melt-quenched amorphous Ga40Se47Si13
functional: ML-r2SCAN+D3
remark: a learned potential made the glass
E_form: -0.5 eV atom⁻¹

amorphous Sb30Se57S13
functional: ML-r2SCAN+D3
remark: a learned potential made the glass
E_form: -0.1 eV atom⁻¹

melt-quenched amorphous LaSiTiOxNy (La:Si:Ti = 71:22:7, O:N = 83:17)
functional: ML-DFT (r2SCAN)
remark: a learned potential made the glass
E_form: -3.1 eV atom⁻¹

melt-quenched amorphous Sb11Se89
functional: ML-r2SCAN+D3
remark: a learned potential made the glass
E_form: 0.0 eV atom⁻¹

melt-quenched amorphous Ge24Te76
functional: ML-r2SCAN+D3
remark: a learned potential made the glass
E_form: 0.1 eV atom⁻¹

melt-quenched amorphous As26Ge31Se37Te6
functional: ML-r2SCAN+D3
remark: a learned potential made the glass
E_form: 0.0 eV atom⁻¹

melt-quenched amorphous Sb15Si25Te60
functional: ML-r2SCAN+D3
remark: a learned potential made the glass
E_form: 0.0 eV atom⁻¹

melt-quenched amorphous As26Ge13Si11Te50
functional: ML-r2SCAN+D3
remark: a learned potential made the glass
E_form: 0.1 eV atom⁻¹

amorphous As88Ta12 oxynitride with 14% N
functional: ML-DFT (r2SCAN)
remark: a learned potential made the glass
E_form: -1.8 eV atom⁻¹

amorphous Mg55Si35Sc10 oxide
functional: ML-DFT (r2SCAN)
remark: a learned potential made the glass
E_form: -3.0 eV atom⁻¹

amorphous Ge14Si10Te49S27
functional: ML-r2SCAN+D3
remark: a learned potential made the glass
E_form: -0.2 eV atom⁻¹

melt-quenched amorphous YGaOxNy (Y:Ga = 54:46, O:N = 80:20)
functional: ML-DFT (r2SCAN)
remark: a learned potential made the glass
E_form: -2.6 eV atom⁻¹

melt-quenched amorphous AlSiTiOxNy (Al:Si:Ti = 59:34:7, O:N = 90:10)
functional: ML-DFT (r2SCAN)
remark: a learned potential made the glass
E_form: -2.8 eV atom⁻¹

amorphous Si47V32Sc21 oxide
functional: ML-DFT (r2SCAN)
remark: a learned potential made the glass
E_form: -2.9 eV atom⁻¹

amorphous As44Y42Sc14 oxynitride with 40% N
functional: ML-DFT (r2SCAN)
remark: a learned potential made the glass
E_form: -2.2 eV atom⁻¹

melt-quenched amorphous Si0.69Ta0.31O2.155
functional: ML-DFT (r2SCAN)
remark: a learned potential made the glass
E_form: -2.9 eV atom⁻¹

melt-quenched amorphous Ga11Ge28Se32Te29
functional: ML-r2SCAN+D3
remark: a learned potential made the glass
E_form: -0.2 eV atom⁻¹

melt-quenched amorphous GaLaOxNy (Ga:La = 51:49, O:N = 70:30)
functional: ML-DFT (r2SCAN)
remark: a learned potential made the glass
E_form: -2.3 eV atom⁻¹

amorphous Sb72Ti17Y11 oxynitride with 37% N
functional: ML-DFT (r2SCAN)
remark: a learned potential made the glass
E_form: -1.5 eV atom⁻¹

amorphous La48Al37Si15 oxide
functional: ML-DFT (r2SCAN)
remark: a learned potential made the glass
E_form: -3.4 eV atom⁻¹

melt-quenched amorphous As27Ge73
functional: ML-r2SCAN+D3
remark: a learned potential made the glass
E_form: -0.1 eV atom⁻¹

amorphous Si47Al34Y19 oxynitride with 5% N
functional: ML-DFT (r2SCAN)
remark: a learned potential made the glass
E_form: -3.0 eV atom⁻¹

amorphous Si78Sc22 oxide
functional: ML-DFT (r2SCAN)
remark: a learned potential made the glass
E_form: -3.0 eV atom⁻¹

melt-quenched amorphous Si0.57La0.36Mg0.07O1.75
functional: ML-DFT (r2SCAN)
remark: a learned potential made the glass
E_form: -3.2 eV atom⁻¹

melt-quenched amorphous Ga5Ge12Se77Si6
functional: ML-r2SCAN+D3
remark: a learned potential made the glass
E_form: -0.2 eV atom⁻¹

melt-quenched amorphous Si0.41Mg0.3La0.29O1.555
functional: ML-DFT (r2SCAN)
remark: a learned potential made the glass
E_form: -3.2 eV atom⁻¹

melt-quenched amorphous LaSiOxNy (La:Si = 59:41, O:N = 82:18)
functional: ML-DFT (r2SCAN)
remark: a learned potential made the glass
E_form: -3.1 eV atom⁻¹

melt-quenched amorphous Ge6Si7Te87
functional: ML-r2SCAN+D3
remark: a learned potential made the glass
E_form: 0.1 eV atom⁻¹

amorphous Ge67Mg27Ti6 oxide
functional: ML-DFT (r2SCAN)
remark: a learned potential made the glass
E_form: -2.3 eV atom⁻¹

melt-quenched amorphous TiSiOxNy (Ti:Si = 76:24, O:N = 89:11)
functional: ML-DFT (r2SCAN)
remark: a learned potential made the glass
E_form: -2.7 eV atom⁻¹

melt-quenched amorphous Sr0.66Si0.34O1.34
functional: ML-DFT (r2SCAN)
remark: a learned potential made the glass
E_form: -3.2 eV atom⁻¹

amorphous Si57Sr27Ta13Ti3 oxide
functional: ML-DFT (r2SCAN)
remark: a learned potential made the glass
E_form: -3.1 eV atom⁻¹